Surrogate-model predictions

Task: estimate the estimated r2SCAN+rVV10 result for C2/c Ta6S(001) on Pm-3n Nb3Au(110).
Answer: W_sep 5.68 J/m2

Task: estimate the estimated r2SCAN+rVV10 result for Pnnm NiSb2(110) on I4/mmm La2O2Te(102) (remark: this method failed a lab check: work of separation).
Answer: W_sep 0.65 J/m2

Task: estimate the estimated r2SCAN+rVV10 result for P6_3/mcm Zr5Si3(10-11) on Fm-3m VH2(110).
Answer: W_sep 3.2 J/m2

Q: What does estimated r2SCAN+rVV10 give for P6_3/mcm Hf5Si3(10-10) on Pm-3m NdCd(100)?
A: The W_sep is 2.89 J/m2.

Task: estimate the estimated r2SCAN+rVV10 result for R-3m PtCoO2(0001) on P63/mmc MoS2(0001) (remark: this method failed a lab check: work of separation).
Answer: W_sep 2.51 J/m2

Task: estimate the estimated r2SCAN+rVV10 result for P6_3/mmc Pt2Si3(10-10) on Pm-3m BaNbO3(110).
Answer: W_sep 1.69 J/m2

Task: estimate the estimated r2SCAN+rVV10 result for Im-3m Mo(100) on Fm-3m YSe(100).
Answer: W_sep 2.13 J/m2

Task: estimate the estimated r2SCAN+rVV10 result for P6_3/mmc Ti2AlC(0001) on P2_1/m MoTe2(001).
Answer: W_sep 2.32 J/m2

Q: What does estimated r2SCAN+rVV10 give for R-3 NaBiO3(0001) on I4_1/amd SrCu2O2(100)?
A: The W_sep is 1.15 J/m2.

Task: estimate the estimated r2SCAN+rVV10 result for P63mc MoN(10-10) on Fm-3m Fe3Si(100).
Answer: W_sep 4.64 J/m2

Task: estimate the estimated r2SCAN+rVV10 result for P42/mmc PtS(100) on R-3m GaGeTe(0001).
Answer: W_sep 0.7 J/m2

Task: estimate the estimated r2SCAN+rVV10 result for Im-3m Na(110) on R-3m RbLuO2(0001) (remark: this method failed a lab check: work of separation).
Answer: W_sep 0.14 J/m2

Q: What does estimated r2SCAN+rVV10 give for Pd(111) on CaWO4(112) (scheelite structure) (remark: this method failed a lab check: a work of adhesion's change between two substrates)?
A: The W_sep is 0.8 J/m2.

Task: estimate the estimated r2SCAN+rVV10 result for P4/mmm MnPt(001) on R-3m CaCN2(01-12) (remark: this method failed a lab check: work of separation).
Answer: W_sep 0.73 J/m2

Task: estimate the estimated r2SCAN+rVV10 result for Pnnm Pd2B(010) on I4/mcm W5Si3(100).
Answer: W_sep 3.43 J/m2

Task: estimate the estimated r2SCAN+rVV10 result for I-4 Ni3P(101) on Pmmn Cu3Al(100).
Answer: W_sep 3.26 J/m2

Task: estimate the estimated r2SCAN+rVV10 result for P6_3/mmc Ti3AlC2(0001) on P4/mmm TaRu(110).
Answer: W_sep 5.01 J/m2

Q: What does estimated r2SCAN+rVV10 give for Fm-3m Ac(111) on P6_3/mmc TaS2(0001)?
A: The W_sep is 2.49 J/m2.

Task: estimate the estimated r2SCAN+rVV10 result for RuAl(110) on TiSi2(010) (C54 structure) (remark: this method has passed no lab check, and failed one on pairs that react).
Answer: W_sep 4.33 J/m2

Q: What does estimated r2SCAN+rVV10 give for I4_1md NbP(001) on P6_222 NbSi2(10-10)?
A: The W_sep is 4.26 J/m2.

Task: estimate the estimated r2SCAN+rVV10 result for Pnma Ru2Si(010) on R-3m RbLuO2(10-14) (remark: this method failed a lab check: work of separation).
Answer: W_sep 0.89 J/m2

Task: estimate the estimated r2SCAN+rVV10 result for P-6m2 WN(10-10) on P63mc MgTe(10-10) (remark: this method failed a lab check: work of separation).
Answer: W_sep 0.43 J/m2

Task: estimate the estimated r2SCAN+rVV10 result for the Pt(001)–Al-terminated Ti2AlN(0001) (211 MAX structure) interface (remark: this method has passed no lab check, and failed one on pairs that react).
Answer: W_sep 5.45 J/m2

Q: What does estimated r2SCAN+rVV10 give for P6_222 TaGe2(10-10) on P2_1/m TaS3(10-2)?
A: The W_sep is 1.24 J/m2.

Q: What does estimated r2SCAN+rVV10 give for Cmcm Pd3Te2(110) on Pm-3m ScPt3(100)?
A: The W_sep is 2.89 J/m2.

Q: What does estimated r2SCAN+rVV10 give for NiAl(110) on KCl(110) (rock salt structure) (remark: this method failed a lab check: a work of adhesion's change between two substrates)?
A: The W_sep is 0.39 J/m2.

Task: estimate the estimated r2SCAN+rVV10 result for P-6m2 TaN(10-10) on Pnma Li3PO4(100) (remark: this method failed a lab check: work of separation).
Answer: W_sep 0.5 J/m2

Q: What does estimated r2SCAN+rVV10 give for Pm-3m NdCd(100) on P6_3/mcm Sc5Si3(10-10)?
A: The W_sep is 2.32 J/m2.

Task: estimate the estimated r2SCAN+rVV10 result for P4_12_12 Ti5Si4(100) on P6/mmm MgB2(10-10).
Answer: W_sep 4.38 J/m2

Q: What does estimated r2SCAN+rVV10 give for I4/mcm Co2B(101) on Fm-3m Au(100)?
A: The W_sep is 3.14 J/m2.

Q: What does estimated r2SCAN+rVV10 give for Pm-3m ScAl3(110) on Pn-3m Cu2O(110) (remark: this method failed a lab check: work of separation)?
A: The W_sep is 2.91 J/m2.

Task: estimate the estimated r2SCAN+rVV10 result for P6_3/mmc Tc(0001) on Pm-3m ScRh3(100).
Answer: W_sep 4.94 J/m2